Machine-learning estimates, not calculations

crystal & functional & remark & W$_{sep}$ [J/m²] \\
\hline
platinum(111) [Fm-3m] covered by molybdenum diboride (10-11) [R-3m] & surrogate r²SCAN+rVV10 & - & 4.7 \\
Pd$_{3}$Sn(100) [Pm-3m] covered by SmRh(100) [Pm-3m] & surrogate r²SCAN+rVV10 & - & 3.8 \\
AuSn(10-11) [P6$_{3}$/mmc] covered by NdCd(110) [Pm-3m] & surrogate r²SCAN+rVV10 & - & 2.1 \\
I4/mmm MoSi2(001) on Pm-3m ZrRh3(100) & surrogate r²SCAN+rVV10 & - & 5.4 \\
Ti$_{4}$O$_{5}$(101) [I4/m] covered by gold(111) [Fm-3m] & surrogate r²SCAN+rVV10 & - & 3.1 \\
I4/mmm Ca4Sb2O(001) on P212121 Ag2GeO3(001) & surrogate r²SCAN+rVV10 & - & 1.5 \\
nickel diantimonide (010) [Pnnm] covered by TiRu(110) [Pm-3m] & surrogate r²SCAN+rVV10 & - & 2.6 \\
Zr$_{2}$InN(0001) [P6$_{3}$/mmc] covered by V$_{3}$B$_{2}$(201) [P4/mbm] & surrogate r²SCAN+rVV10 & - & 4.4 \\
BaPd(111) [Cmcm] covered by beryllium(10-11) [P6$_{3}$/mmc] & surrogate r²SCAN+rVV10 & - & 2.1 \\
Sm$_{2}$O$_{2}$Te(103) [I4/mmm] covered by LuMg(110) [Pm-3m] & surrogate r²SCAN+rVV10 & this method failed a lab check: work of separation & 1.6 \\
hafnium(10-11) [P6$_{3}$/mmc] covered by Hf$_{5}$Ge$_{3}$(10-10) [P6$_{3}$/mcm] & surrogate r²SCAN+rVV10 & - & 3.7 \\
LaRu$_{2}$(111) [Fd-3m] covered by NdCd(100) [Pm-3m] & surrogate r²SCAN+rVV10 & - & 2.8 \\
zirconium triselenide (001) [P2$_{1}$/m] covered by trinickel diselenide (10-11) [R32] & surrogate r²SCAN+rVV10 & this method failed a lab check: work of separation & 0.4 \\
P21/c MoO2(010) on Fm-3m TaC(100) & surrogate r²SCAN+rVV10 & - & 1.3 \\
thallium indium ditelluride (110) [I4/mcm] covered by lead titanate (100) [P4mm] & surrogate r²SCAN+rVV10 & - & 0.5 \\
BaNb$_{4}$O$_{6}$(100) [P4/mmm] covered by PdCu$_{3}$(100) [Pm-3m] & surrogate r²SCAN+rVV10 & - & 2.6 \\
As$_{2}$SO$_{6}$(001) [P2$_{1}$2$_{1}$2] covered by ZrIr$_{3}$(111) [Pm-3m] & surrogate r²SCAN+rVV10 & this method failed a lab check: work of separation & 1.4 \\
CsCuO(010) [Cmcm] covered by tungsten(111) [Im-3m] & surrogate r²SCAN+rVV10 & this method failed a lab check: work of separation & 0.9 \\
cobalt digermanide (110) [Cmce] covered by tantalum hemicarbide (01-11) [P-3m1] & surrogate r²SCAN+rVV10 & - & 3.6 \\
CuPN$_{2}$(100) [I-42d] covered by titanium disulfide (0001) [P-3m1] & surrogate r²SCAN+rVV10 & - & 0.7 \\
NbIr$_{3}$(100) [Pm-3m] covered by NbIr(101) [P4/mmm] & surrogate r²SCAN+rVV10 & - & 5.5 \\
Pd$_{2}$B(110) [Pnnm] covered by nickel carbide (10-14) [R-3c] & surrogate r²SCAN+rVV10 & - & 3.6 \\
TiGa$_{3}$(112) [I4/mmm] covered by nickel germanide (011) [Pnma] & surrogate r²SCAN+rVV10 & - & 2.2 \\
Cmcm Pd3S(001) on P-31c Ti6O(0001) & surrogate r²SCAN+rVV10 & - & 4.2 \\
beryllium oxide (0001)B [P6$_{3}$mc] covered by LuMg(111) [Pm-3m] & surrogate r²SCAN+rVV10 & this method failed a lab check: work of separation & 2.4 \\
aluminum phosphate (0001) [P3$_{1}$21] covered by nickel(111) [Fm-3m] & surrogate r²SCAN+rVV10 & this method failed a lab check: work of separation & 1.6 \\
Pm-3m TbMg(100) on I4/mmm TiAl3(001) & surrogate r²SCAN+rVV10 & - & 3 \\
selenium(10-10) [P3$_{1}$21] covered by tetrapalladium sulfide (100) [P-42$_{1}$c] & surrogate r²SCAN+rVV10 & this method failed a lab check: work of separation & 2 \\
titanium disilicide (111) [Fddd] covered by samarium(0001) [P6$_{3}$/mmc] & surrogate r²SCAN+rVV10 & - & 2.7 \\
strontium hydride bromide (001) [P4/nmm] covered by Ba$_{2}$Nb$_{5}$O$_{9}$(001) [P4/mmm] & surrogate r²SCAN+rVV10 & this method failed a lab check: work of separation & 0.6 \\
Pmmn CuTe(001) on I4/mmm MoSi2(001) & surrogate r²SCAN+rVV10 & - & 0.7 \\
Th$_{2}$N$_{2}$Te(103) [I4/mmm] covered by LaRh(010) [Cmcm] & surrogate r²SCAN+rVV10 & this method failed a lab check: work of separation & 1.1 \\